A machine-learned model estimated all of the following values to approximate the stated functional; they are not calculations or measurements. Some random noise has been added.

In estimated r2SCAN meta-GGA, the best-site segregation energy associated with hafnium at an interstitial site at the buried interface of YRh₂ (relaxed from COD 1537870)-covered Si(100) (remark: an idealized interface) is -2.1 eV.
Based on estimated HSE06 hybrid DFT, the total vacancy-dopant binding energy for a vacant site bordered by one As and two Si in substitutional positions in germanium (Ge) (remark: all defects neutral) is estimated at 1.1 eV.
Note that the estimated HSE06 hybrid DFT binding energy of the added interstitial for a vacancy decorated with three P on adjacent substitutional sites in diamond cubic Si (Fd-3m) with an interstitial palladium atom attached (remark: all defects neutral) is 3.29 eV.
Next is Hᵢ-Sᵢ in 3C-SiC, where estimated HSE06 hybrid DFT puts the binding energy E_b (neutral defects, positive = bound) at about 2.2 eV.
Question: For a defect pair of substitutional O on the Ge site and Au at an interstitial site in zinc blende GeSi (ordered alloy), what is the binding energy E_b (neutral defects, positive if bound) in estimated HSE06 hybrid DFT? Answer: 2.5 eV.
